Estimated by a model fitted to DFT

Substitutional Al on the C sublattice next to La on the C site in 4H-SiC (P63mc) was studied in surrogate HSE06, where its energy gain upon Al_C(-1) + La_C(0) → Al_C–La_C(-1) equals 0.78 eV.
Within ML-predicted r2SCAN, interstitial silver diffusion in HfO2 (Pca21) (polar orthorhombic, charge +2) is found to have a long-range migration barrier of 1.69 eV.